Machine-learning estimates for known or invented materials:

compound, symmetry, method, average interband ε₂ between 800 and 2500 nm
Hf2IrGa, "P2_1/m, No. 11", ML-r²SCAN, 33.7
Ba6Ga2O, "P2_1/c, No. 14", ML-r²SCAN, 20.1
Hf3Mn2Ga4, "C2/m, No. 12", ML-r²SCAN, 32.6
Ca3Ti8Se, "R3m, No. 160", ML-r²SCAN, 39.8
Ti5C4O, "R-3m, No. 166", ML-r²SCAN, 21.1
Zr4SnC2Bi, "P-6m2, No. 187", ML-r²SCAN, 31.0
MgPdAuIn, "F-43m, No. 216", ML-r²SCAN, 10.7
Hf4ZnMgC2, P-6m2, ML-r²SCAN, 28.7
YPt2In5, "Immm, No. 71", ML-r²SCAN, 35.5
Cu3S4, Fd-3m, ML-r²SCAN, 22.5
Sc3IrIn3Ge2, P-62m, ML-r²SCAN, 14.4
HfZr3In4Ir6, R-3m, ML-r²SCAN, 27.0
Mg8Al3Sn2, "Cmmm, No. 65", ML-r²SCAN, 29.7
Ta3Ti9Bi4, "Pmn2_1, No. 31", ML-r²SCAN, 42.2
TiV3Zn2, "Fd-3m, No. 227", ML-r²SCAN, 45.9
ThY2As2, I4/mmm, ML-r²SCAN, 22.0
SrZn2Cu7Pt2, R-3m, ML-r²SCAN, 46.1
Pd2AuAl2, "P4/mbm, No. 127", ML-r²SCAN, 23.6
Ba8Sn4Pt3Au2, "I-42m, No. 121", ML-r²SCAN, 16.9
LuV6Sn6, "P6/mmm, No. 191", ML-r²SCAN, 40.9
Al3InHg2, P4/mmm, ML-r²SCAN, 58.4
Cu2GeAl, "Fm-3m, No. 225", ML-r²SCAN, 35.7
EuNi4AgAs3, "Cmcm, No. 63", ML-r²SCAN+rVV10, 33.7
LaNiGe4, "Pmma, No. 51", ML-r²SCAN, 43.9
Rh7Ge, "Fm-3m, No. 225", ML-r²SCAN, 74.5
SrB2C2, "P4/mbm, No. 127", ML-r²SCAN, 7.2
Nb2V2GaRuRh6, F-43m, ML-r²SCAN, 50.7
V4GaSiN2, P4/nmm, ML-r²SCAN, 40.0
Ca9Zn4Ga8Ir12, "I-43m, No. 217", ML-r²SCAN, 40.0
Ba3Au2Al4, "C2/m, No. 12", ML-r²SCAN, 29.2
Ba8RuNi2Pt, Cmmm, ML-r²SCAN, 22.2
RaRu2Ge2, Fddd, ML-r²SCAN, 23.5